A fitted model's guesses.

Within ML-r²SCAN with HSE06 band edges, CdZnTe$_2$(001) contacted by Ru$_2$B$_3$ (remark: this method failed a lab check) is found to have a Schottky barrier height for electrons of 0.69 eV.
Within ML-r²SCAN with HSE06 band edges, AlN(0001) contacted by Nb$_3$Au (remark: this method failed a lab check) is found to have a Schottky barrier height for electrons of 2.49 eV.
Within ML-r²SCAN with HSE06 band edges, Si(111) contacted by Nb$_3$Sn, with B segregated at the interface (remark: this method failed a lab check) is found to have a Schottky barrier height for electrons of 0.37 eV.
α-Ga$_2$O$_3$(11-20) contacted by Au$_5$Sn was studied in ML-r²SCAN with HSE06 band edges (remark: this method failed a lab check), where its Schottky barrier height for electrons equals 0.85 eV.
Within ML-r²SCAN with HSE06 band edges, SrSi on InGaAs2(001) (remark: this method failed a lab check) is found to have a Schottky barrier height for electrons of -0.36 eV.
Within ML-r²SCAN with HSE06 band edges, Si(110) contacted by Rh$_2$Sb (remark: this method failed a lab check) is found to have a Schottky barrier height for electrons of 0.60 eV.
Within ML-r²SCAN with HSE06 band edges, β-Ga$_2$O$_3$(100) contacted by Be$_5$Au (remark: this method failed a lab check) is found to have a Schottky barrier height for electrons of -0.13 eV.
TaPt3 on InGaAs2(110) was studied in ML-r²SCAN with HSE06 band edges (remark: this method failed a lab check), where its Schottky barrier height for electrons equals -0.08 eV.
Within ML-r²SCAN with HSE06 band edges, Si(001) contacted by TaS$_2$, with Sr segregated at the interface (remark: this method failed a lab check) is found to have a Schottky barrier height for electrons of 0.21 eV.
AlN(000-1) contacted by Nb$_3$Ir was studied in ML-r²SCAN with HSE06 band edges (remark: this method failed a lab check), where its Schottky barrier height for electrons equals 2.20 eV.
CdSe(000-1) contacted by TiIr$_3$ was studied in ML-r²SCAN with HSE06 band edges (remark: this method failed a lab check), where its Schottky barrier height for electrons equals 0.35 eV.
Within ML-r²SCAN with HSE06 band edges, GaN(10-10) contacted by Fe$_2$B (remark: this method failed a lab check) is found to have a Schottky barrier height for electrons of 0.87 eV.
Rh2Sb on CdS(0001) was studied in ML-r²SCAN with HSE06 band edges (remark: this method failed a lab check), where its Schottky barrier height for electrons equals 0.28 eV.
Within ML-r²SCAN with HSE06 band edges, GaN(000-1) contacted by Pd$_5$In$_3$ (remark: this method failed a lab check) is found to have a Schottky barrier height for electrons of 2.18 eV.
Within ML-r²SCAN with HSE06 band edges, β-Ga$_2$O$_3$(100) contacted by FePt (remark: this method failed a lab check) is found to have a Schottky barrier height for electrons of 0.70 eV.
InAlAs$_2$(001) contacted by VRh was studied in ML-r²SCAN with HSE06 band edges (remark: this method failed a lab check), where its Schottky barrier height for electrons equals 0.59 eV.
Within ML-r²SCAN with HSE06 band edges, NbAl3 on InAlP2(001) (remark: this method failed a lab check) is found to have a Schottky barrier height for electrons of 0.89 eV.
Within ML-r²SCAN with HSE06 band edges, 3C-SiC(001) contacted by Mg$_2$Cu (remark: this method failed a lab check) is found to have a Schottky barrier height for electrons of 0.44 eV.
Within ML-r²SCAN with HSE06 band edges, AlGaAs$_2$(110) contacted by Nb$_3$Au$_2$ (remark: this method failed a lab check) is found to have a Schottky barrier height for electrons of 0.89 eV.
Within ML-r²SCAN with HSE06 band edges, Si(001) contacted by Fe$_3$Si, with F segregated at the interface (remark: this method failed a lab check) is found to have a Schottky barrier height for electrons of 0.59 eV.
diamond(110) contacted by ScPt$_3$ was studied in ML-r²SCAN with HSE06 band edges (remark: this method failed a lab check), where its Schottky barrier height for electrons equals 4.22 eV.
AlGaN$_2$(0001) contacted by NiSi$_2$ was studied in ML-r²SCAN with HSE06 band edges (remark: this method failed a lab check), where its Schottky barrier height for electrons equals 1.35 eV.
β-Ga$_2$O$_3$(100) contacted by Ni$_5$Ga$_3$ was studied in ML-r²SCAN with HSE06 band edges (remark: this method failed a lab check), where its Schottky barrier height for electrons equals 0.44 eV.
Within ML-r²SCAN with HSE06 band edges, 6H-SiC(0001) contacted by Lu$_5$Si$_3$ (remark: this method failed a lab check) is found to have a Schottky barrier height for electrons of 0.94 eV.